ML estimates for real and hypothetical materials (not first-principles results)

With ML-r²SCAN+SOC, we obtain for RbKAgCl$_3$ [P2$_1$/m, No. 11] a r2SCAN-calculated gap including spin-orbit effects of 3.10 eV.